Estimated by a model fitted to DFT

crystal; symmetry; case; theory; result
cubic Sc2O3; Ia-3; Li on Sc's site next to interstitial Cu; surrogate HSE06; E_bind for EF = Ev + Eg/2 (positive = bound) 1.62 eV
gallium nitride (GaN); -; cadmium replacing gallium neighboring the vanadium interstitial; surrogate HSE06; E_bind for neutral pair from neutral constituents (positive = bound) 3.4 eV
indium gallium zinc oxide (InGaZnO4); P2/m, No. 10; boron replacing gallium neighboring lanthanum replacing zinc, an ordered alloy; ML-predicted HSE06; E_bind for (B(Ga)-La(Zn))• from B(Ga)× + La(Zn)• (positive = bound) 0.44 eV
zinc oxide (ZnO); -; aluminum replacing zinc neighboring the fluorine interstitial; ML-predicted HSE06; E_bind for (Al(Zn)-F(i))× from Al(Zn)• + F(i)′ (positive = bound) 0.76 eV
rutile SnO2; P42/mnm, No. 136; sodium replacing tin neighboring silicon replacing tin; estimated HSE06; E_bind for (Na(Sn)-Si(Sn))•• from Na(Sn)• + Si(Sn)• (positive = bound) 1.05 eV
zinc selenide (ZnSe); -; calcium replacing zinc neighboring a vacancy on the zinc sublattice; ML-predicted HSE06; E_bind for EF = Ev + Eg/2 (positive = bound) 0.24 eV
4H-SiC; P63mc; Pt on C's site next to interstitial F; surrogate HSE06; E_bind for (Pt(C)-F(i))× from Pt(C)• + F(i)′ (positive = bound) 1.51 eV
cubic BAs; F-43m, No. 216; arsenic on the boron site neighboring lithium replacing boron; ML-predicted HSE06; E_bind for (As(B)-Li(B))• from As(B)•• + Li(B)′ (positive = bound) 1.27 eV
cubic Y2O3; -; gallium replacing oxygen neighboring sodium replacing yttrium; ML-HSE06; E_bind for neutral pair from neutral constituents (positive = bound) 5.78 eV
zinc-blende SiGe; F-43m, No. 216; arsenic replacing silicon neighboring gallium replacing germanium, an ordered alloy; estimated HSE06; E_bind for p-type limit, EF = Ev (positive = bound) 0.62 eV
monoclinic ZrO2; -; scandium replacing zirconium neighboring a vacancy on the zirconium sublattice; ML-estimated HSE06; E_bind for neutral pair from neutral constituents (positive = bound) -0.2 eV
HfO2; Pca21; vacancy of O next to interstitial N; ML-HSE06; E_bind for (V(O)-N(i))•••• from V(O)•• + N(i)•• (positive = bound) 0.08 eV
α-quartz SiO2; -; arsenic replacing oxygen neighboring beryllium replacing silicon; ML-estimated HSE06; E_bind for (As(O)-Be(Si))× from As(O)• + Be(Si)′ (positive = bound) 4.67 eV
beta-Si3N4; -; phosphorus replacing silicon neighboring strontium replacing silicon; estimated HSE06; E_bind for (P(Si)-Sr(Si))• from P(Si)• + Sr(Si)× (positive = bound) 0.92 eV
alpha-Al2O3; R-3c, No. 167; chromium interstitial neighboring the hydrogen interstitial; ML-HSE06; E_bind for neutral pair from neutral constituents (positive = bound) 2.28 eV
cubic In2O3; -; titanium replacing indium neighboring yttrium replacing indium; surrogate HSE06; E_bind for EF = Ev + Eg/2 (positive = bound) 0.1 eV
wurtzite AlN; P63mc; In on Al's site next to S on N's site; ML-estimated HSE06; E_bind for (In(Al)-S(N))• from In(Al)× + S(N)• (positive = bound) -0.08 eV
zircon (ZrSiO4); -; gallium replacing silicon neighboring strontium replacing silicon; ML-HSE06; E_bind for (Ga(Si)-Sr(Si))′′′ from Ga(Si)′ + Sr(Si)′′ (positive = bound) -0.67 eV
copper oxide (Cu2O); Pn-3m, No. 224; phosphorus replacing copper neighboring the fluorine interstitial; estimated HSE06; E_bind for (P(Cu)-F(i))• from P(Cu)•• + F(i)′ (positive = bound) 1.55 eV
indium phosphide (InP); -; arsenic replacing indium neighboring the oxygen interstitial; surrogate HSE06; E_bind for neutral pair from neutral constituents (positive = bound) 0.45 eV
gallium arsenide (GaAs); -; gallium on the arsenic site neighboring lanthanum replacing gallium; ML-HSE06; E_bind for (Ga(As)-La(Ga))′ from Ga(As)′ + La(Ga)× (positive = bound) 0.21 eV
cubic BN; -; beryllium interstitial neighboring the sodium interstitial; ML-estimated HSE06; E_bind for (Be(i)-Na(i))••• from Be(i)•• + Na(i)• (positive = bound) -1.1 eV
sinoite (Si2N2O); -; molybdenum replacing silicon neighboring the fluorine interstitial; ML-HSE06; E_bind for (Mo(Si)-F(i))′′′ from Mo(Si)′′ + F(i)′ (positive = bound) 0.01 eV
rutile GeO2; P42/mnm; Mg on Ge's site next to N on O's site; ML-HSE06; E_bind for (Mg(Ge)-N(O))′′ from Mg(Ge)′′ + N(O)× (positive = bound) -0.15 eV
CaF2; Fm-3m; Ba on Ca's site next to C on Ca's site; surrogate HSE06; E_bind for (Ba(Ca)-C(Ca))′′ from Ba(Ca)× + C(Ca)′′ (positive = bound) 0.55 eV
gallium phosphide (GaP); -; oxygen replacing phosphorus neighboring the oxygen interstitial; estimated HSE06; E_bind for p-type limit, EF = Ev (positive = bound) 0.86 eV
zinc-blende ZnS; F-43m, No. 216; rhenium replacing zinc neighboring a vacancy on the sulfur sublattice; estimated HSE06; E_bind for neutral pair from neutral constituents (positive = bound) 1.11 eV
Si; -; substitutional silver neighboring substitutional selenium; estimated HSE06; E_bind for (Ag(Si)-Se(Si))• from Ag(Si)× + Se(Si)• (positive = bound) 1.76 eV
2H-WS2; P63/mmc, No. 194; vacancy on the tungsten sublattice neighboring the oxygen interstitial; ML-predicted HSE06; E_bind for (V(W)-O(i))′′ from V(W)′′ + O(i)× (positive = bound) 1.07 eV
HfZrO4; Pc; Cu on Zr's site next to Sr on Hf's site, an ordered alloy; estimated HSE06; E_bind for neutral pair from neutral constituents (positive = bound) 1.46 eV
zinc-blende CdTe; F-43m; Ba on Cd's site next to interstitial Be; ML-predicted HSE06; E_bind for p-type limit, EF = Ev (positive = bound) 0.17 eV
anatase TiO2; I41/amd; P on O's site next to interstitial O; ML-HSE06; E_bind for (P(O)-O(i))′′′ from P(O)′ + O(i)′′ (positive = bound) 0.24 eV